{"formula": "B3HoLi6O9", "sg": "P2_1/c", "case": "Cl_i defect, in the growth that favours it most", "xc": "ML-r2SCAN with HSE06 band edges", "remark": "further charges may be stable", "formation energy with the Fermi level at midgap [eV]": 2.18}
{"formula": "Ba5SSe4", "sg": "Immm", "case": "La_Ba defect, in the growth that favours it most", "xc": "ML-r2SCAN+rVV10 with HSE06 band edges", "remark": "further charges may be stable", "formation energy with the Fermi level at midgap [eV]": -0.92}
{"formula": "C11H13BrO3", "sg": "C2", "case": "O vacancy, in the growth that favours it most", "xc": "ML-r2SCAN with HSE06 band edges", "remark": "further charges may be stable", "formation energy with the Fermi level at midgap [eV]": 0.89}
{"formula": "AlC3N4", "sg": "I-42m", "case": "Li_i defect", "xc": "an ML model of the study of a defect (r2SCAN+rVV10, against HSE06's band edges)", "remark": "further charges may be stable", "ΔHf of the defect at EF = E_VBM + Eg/2 in its most favorable growth limit [eV]": 0.55}
{"formula": "RbHfS2F", "sg": "P21/m", "case": "interstitial S, in the growth that favours it most", "xc": "ML-r2SCAN with HSE06 band edges", "remark": "further charges may be stable", "formation energy with the Fermi level at midgap [eV]": 0.93}
{"formula": "zinc diselenide", "sg": "P4_32_12", "case": "F_Se defect, in the growth that favours it most", "xc": "ML-r2SCAN with HSE06 band edges", "remark": "further charges may be stable", "formation energy with the Fermi level at midgap [eV]": 1.37}
{"formula": "GaAl3P4", "sg": "P-43m", "case": "Y on Ga's site", "xc": "an ML model of the study of a defect (r2SCAN, against HSE06's band edges, with one trapped carrier's self-interaction removed)", "remark": "further charges may be stable", "ΔHf of the defect at EF = E_VBM + Eg/2 in its most favorable growth limit [eV]": 2.23}
{"formula": "As7Ga8Sb", "sg": "F-43m", "case": "Si_Ga defect, in the growth that favours it most", "xc": "ML-r2SCAN with HSE06 band edges", "remark": "further charges may be stable", "formation energy with the Fermi level at midgap [eV]": 0.38}
{"formula": "GaInP2", "sg": "P-4m2", "case": "Si_Ga defect", "xc": "an ML model of the study of a defect (r2SCAN, against HSE06's band edges, with one trapped carrier's self-interaction removed)", "remark": "further charges may be stable", "ΔHf of the defect at EF = E_VBM + Eg/2 in its most favorable growth limit [eV]": 0.13}
{"formula": "orthorhombic silver indium disulfide", "case": "H_i defect", "xc": "an ML model of the study of a defect (r2SCAN, against HSE06's band edges)", "remark": "further charges may be stable", "ΔHf of the defect at EF = E_VBM + Eg/2 in its most favorable growth limit [eV]": 0.97}
{"formula": "KB4O6", "sg": "R-3", "case": "K on O's site, in the growth that favours it most", "xc": "ML-r2SCAN with HSE06 band edges", "remark": "further charges may be stable", "formation energy with the Fermi level at midgap [eV]": 3.56}
{"formula": "ErNO4", "sg": "Aem2", "case": "F_O defect, in the growth that favours it most", "xc": "ML-r2SCAN with HSE06 band edges", "remark": "further charges may be stable", "formation energy with the Fermi level at midgap [eV]": 1.78}
{"formula": "CdFeSe2", "sg": "P-4m2", "case": "V_Se defect, in the growth that favours it most", "xc": "ML-r2SCAN+rVV10 with HSE06 band edges", "remark": "further charges may be stable", "formation energy with the Fermi level at midgap [eV]": 2.02}
{"formula": "BeSnN2", "sg": "Pna21", "case": "Sb on Sn's site", "xc": "an ML model of the study of a defect (r2SCAN+rVV10, against HSE06's band edges)", "remark": "further charges may be stable", "ΔHf of the defect at EF = E_VBM + Eg/2 in its most favorable growth limit [eV]": 0.69}
{"formula": "SrCoNpO5", "sg": "C2/c", "case": "Sc on O's site, in the growth that favours it most", "xc": "ML-r2SCAN with HSE06 band edges", "remark": "further charges may be stable", "formation energy with the Fermi level at midgap [eV]": 4.28}
{"formula": "ClLa2NbO8Pt2", "sg": "P2_1", "case": "Nb_La defect, in the growth that favours it most", "xc": "ML-r2SCAN with HSE06 band edges", "remark": "further charges may be stable", "formation energy with the Fermi level at midgap [eV]": 3.62}
{"formula": "Be2TeSe", "sg": "I-42d", "case": "Li on Be's site, in the growth that favours it most", "xc": "ML-r2SCAN with HSE06 band edges", "remark": "further charges may be stable", "formation energy with the Fermi level at midgap [eV]": 0.28}
{"formula": "Ce3N2O3", "sg": "Cm", "case": "N_i defect, in the growth that favours it most", "xc": "ML-r2SCAN with HSE06 band edges", "remark": "further charges may be stable", "formation energy with the Fermi level at midgap [eV]": 2.63}
{"formula": "Li2O2Pd", "sg": "Immm", "case": "H_i defect, in the growth that favours it most", "xc": "ML-r2SCAN with HSE06 band edges", "remark": "further charges may be stable", "formation energy with the Fermi level at midgap [eV]": 1.92}
{"formula": "BiLiO2", "sg": "Pmc2_1", "case": "V_Bi defect, in the growth that favours it most", "xc": "ML-r2SCAN with HSE06 band edges", "remark": "further charges may be stable", "formation energy with the Fermi level at midgap [eV]": 2.76}
{"formula": "As8Ga7In", "sg": "F-43m", "case": "Sr_In defect", "xc": "an ML model of the study of a defect (r2SCAN, against HSE06's band edges)", "remark": "further charges may be stable", "ΔHf of the defect at EF = E_VBM + Eg/2 in its most favorable growth limit [eV]": 2.74}
{"formula": "BeSiAsP", "sg": "Cc", "case": "Ni on Be's site", "xc": "an ML model of the study of a defect (r2SCAN, against HSE06's band edges)", "remark": "further charges may be stable", "ΔHf of the defect at EF = E_VBM + Eg/2 in its most favorable growth limit [eV]": 1.10}
{"formula": "Cs3CaSn2Br9", "sg": "Ima2", "case": "interstitial F", "xc": "an ML model of the study of a defect (r2SCAN+rVV10, against HSE06's band edges)", "remark": "further charges may be stable", "ΔHf of the defect at EF = E_VBM + Eg/2 in its most favorable growth limit [eV]": -0.07}
{"formula": "Cu2K4SeTe2", "sg": "C2/c", "case": "Mn_Cu defect", "xc": "an ML model of the study of a defect (r2SCAN, against HSE06's band edges)", "remark": "further charges may be stable", "ΔHf of the defect at EF = E_VBM + Eg/2 in its most favorable growth limit [eV]": 1.01}
{"formula": "O4SbSc", "sg": "P2/c", "case": "Ge_Sb defect", "xc": "an ML model of the study of a defect (r2SCAN, against HSE06's band edges, with one trapped carrier's self-interaction removed)", "remark": "further charges may be stable", "ΔHf of the defect at EF = E_VBM + Eg/2 in its most favorable growth limit [eV]": 1.06}
{"formula": "BCuO2", "sg": "I-42d", "case": "N_O defect, in the growth that favours it most", "xc": "ML-r2SCAN with HSE06 band edges", "remark": "further charges may be stable", "formation energy with the Fermi level at midgap [eV]": 1.43}
{"formula": "Lu3O7Sb", "sg": "P-1", "case": "Si_Sb defect, in the growth that favours it most", "xc": "ML-r2SCAN with HSE06 band edges", "remark": "further charges may be stable", "formation energy with the Fermi level at midgap [eV]": 1.76}
{"formula": "germanium", "sg": "Fd-3m", "case": "Cu_Ge defect, in the growth that favours it most", "xc": "ML-r2SCAN with HSE06 band edges", "remark": "further charges may be stable", "formation energy with the Fermi level at midgap [eV]": 1.34}
{"formula": "salt of tartar", "sg": "C2/c", "case": "Br_O defect, in the growth that favours it most", "xc": "ML-r2SCAN with HSE06 band edges", "remark": "further charges may be stable", "formation energy with the Fermi level at midgap [eV]": 3.16}
{"formula": "Hf7Mg2O16", "sg": "R-3", "case": "V_Hf defect, in the growth that favours it most", "xc": "ML-r2SCAN with HSE06 band edges", "remark": "further charges may be stable", "formation energy with the Fermi level at midgap [eV]": 1.51}
{"formula": "O6SnV3", "sg": "R-3", "case": "F_O defect, in the growth that favours it most", "xc": "ML-r2SCAN with HSE06 band edges", "remark": "further charges may be stable", "formation energy with the Fermi level at midgap [eV]": 0.42}
{"formula": "C3Cl14Hg3S2", "sg": "P1", "case": "Cl_i defect, in the growth that favours it most", "xc": "ML-r2SCAN+rVV10 with HSE06 band edges", "remark": "further charges may be stable", "formation energy with the Fermi level at midgap [eV]": 1.11}